Machine-learning estimates, not calculations

| Formula | Symmetry | System | Functional | Remark | Result |
|---|---|---|---|---|---|
| 4H-carborundum | P63mc | nickel at an interstitial site complexed with vanadium at an interstitial site | ML-HSE06 | shallow levels aren't counted | transition level above valence band (0/-1) 2.75 eV |
| monoclinic HfO2 | P21/c | iron interstitial beside a tantalum atom occupying a hafnium site | ML-HSE06 | shallow levels aren't counted | position of the -2/-3 level above the VBM 5.68 eV |